Learned estimates of DFT results for materials that may not exist (not simulated directly)

Crystal	Functional	Result
I4/mmm MoSi2(001) on Cmmm Ta5B6(111)	ML-r2SCAN+rVV10	Φ(MoSi2) − Φ(Ta5B6) 0.11 eV
dirhodium phosphide (111) grown on Ta5N6(10-10)	ML-r2SCAN+rVV10	Φ(Rh2P) − Φ(Ta5N6) 0.89 eV